ML-r2SCAN+rVV10 with HSE06 band edges gives P4/mmm TaRu(110) on Pnma BaBr2(001) (remark: this method failed a lab check) an n-type Schottky barrier of 1.36 eV.

ML-r2SCAN meta-GGA gives crystalline AuC in contact with HfO$_2$, interfacial oxygen 2 nm⁻² (remark: a learned potential made the glass; this method failed a lab check) an effective work function of the metal on the dielectric of 4.94 eV.

ML-HSE06 hybrid DFT predicts that CsS$_2$Sc (#122) has an estimated band gap of 3.91 eV.

ML-r2SCAN meta-GGA predicts that MgW in contact with HfO$_2$ (remark: a learned potential made the glass) has a W$_{sep}$ (unrelaxed) of 2.02 J/m².

ML-r2SCAN+rVV10 predicts that hexagonal Ti (10-10) on top of rhombohedral NaScO$_2$ (10-14) (remark: this method failed a lab check) has a work of separation W$_{sep}$ of 1.65 J/m².

ML-r2SCAN+rVV10 with HSE06 band edges predicts that the orthorhombic Na$_3$AgO$_2$ (001)/orthorhombic K$_2$SO$_4$ (100) heterojunction has a hole barrier from Na$_3$AgO$_2$ into K$_2$SO$_4$ of 3.67 eV.

ML-HSE06 hybrid DFT gives an interstitial H atom in ordered Mg$_{0.25}$Hg$_{0.75}$Se (#215) (remark: further charges may be stable) a trap level E$_t$ − E$_v$ (0/1+) of 0.78 eV.

an ML model of a dielectric-dependent hybrid + spin-orbit coupling predicts that the junction between Ba$_{0.5}$Pb$_{0.5}$Hf$_{0.25}$Sn$_{0.75}$O$_3$ and Sr$_{0.5}$Pb$_{0.5}$Zr$_{0.5}$Hf$_{0.5}$O$_3$ on a (001) Sr$_{0.5}$Pb$_{0.5}$Sn$_{0.75}$Ti$_{0.25}$O$_3$ substrate (remark: this method failed a lab check) has a hole barrier from Ba$_{0.5}$Pb$_{0.5}$Hf$_{0.25}$Sn$_{0.75}$O$_3$ into Sr$_{0.5}$Pb$_{0.5}$Zr$_{0.5}$Hf$_{0.5}$O$_3$ of -0.72 eV.

ML-r2SCAN meta-GGA predicts that a (110)-oriented surface of CoIn$_8$Li$_2$ (#123) has a surface energy of 0.60 J/m².

ML-r2SCAN meta-GGA gives a (10-2)-oriented surface of CsO$_8$P$_2$Ta (#12) (from the bulk band edges) an ionisation energy of 8.23 eV.

ML-r2SCAN+rVV10 gives a (110)-oriented surface of O$_4$TaY (#60) a surface energy of 1.35 J/m².

ML-r2SCAN+rVV10 with HSE06 band edges predicts that F-43m ZnS(110) on P-3m1 Ba5Nb4O15(0001) has a hole barrier from ZnS into Ba$_5$Nb$_4$O$_{15}$ of 0.37 eV.